# Predictions of a model fitted to DFT for known or invented materials

Si$_{17}$Hf$_6$S$_{77}$ glass by ML-r2SCAN meta-GGA (remark: a learned potential made the glass) => static dielectric constant 5.64
β-B$_3$Si, substitutional As on the Si site by ML-r2SCAN with HSE06 band edges (remark: further charges may be stable) => transition level above valence band (+1/0) 1.87 eV